These calculated values have been blurred a little, so none is exact.

As for the Zn0.5Cd0.5Se–MgSe heterointerface (substrate: InP(001)), the conduction band offset E_c(MgSe) − E_c(Zn0.5Cd0.5Se) with approximate HSE06+SOC comes out at about 0.86 eV.
Going by approximate dielectric-dependent hybrid+SOC, the conduction band offset E_c(Sr0.5Pb0.5SnO3) − E_c(PbHf0.75Ti0.25O3) for the PbHf0.75Ti0.25O3–Sr0.5Pb0.5SnO3 heterointerface (substrate: PbHf0.75Ti0.25O3(001)) (remark: this method failed a lab check: barrier for electrons) should be about -0.60 eV.
The conduction band offset E_c(β-Al0.25Ga1.75O3) − E_c(β-Al0.75In0.25GaO3) that approximate dielectric-dependent hybrid+SOC assigns to the β-Al0.75In0.25GaO3–β-Al0.25Ga1.75O3 heterointerface (substrate: β-Ga2O3(010)) is -0.25 eV.
We report the approximate HSE06+SOC conduction band offset E_c(MgTe) − E_c(CdTe) for the CdTe–MgTe heterointerface (substrate: CdTe(001)) as 1.23 eV.
The conduction band offset E_c(In0.3125Al0.6875P) − E_c(AlAs0.5625P0.4375) that approximate HSE06+SOC assigns to the AlAs0.5625P0.4375–In0.3125Al0.6875P heterointerface (substrate: GaAs(001)) is about -0.02 eV.
Evaluating the conduction band offset E_c(AlP) − E_c(Al0.5Ga0.5P) for the Al0.5Ga0.5P–AlP heterointerface (substrate: Al0.5Ga0.5P(001)) with approximate HSE06+SOC gives about -0.33 eV.
In this work, the conduction band offset E_c(Al0.75Ga0.25N) − E_c(AlN) for AlN/Al0.75Ga0.25N on Al0.75Ga0.25N(0001) at the approximate HSE06+SOC level is about -0.48 eV.
The table lists the approximate dielectric-dependent hybrid+SOC conduction band offset E_c(KNbO3) − E_c(PbZr0.5Ti0.5O3) for PbZr0.5Ti0.5O3/KNbO3 on GdScO3(001) (remark: this method failed a lab check: barrier for electrons) as about -1.3 eV.
The approximate HSE06+SOC conduction band offset E_c(Al0.875Ga0.125N) − E_c(Al0.75Ga0.25N) for the Al0.75Ga0.25N–Al0.875Ga0.125N heterointerface (substrate: GaN(0001)) is about -0.02 eV.
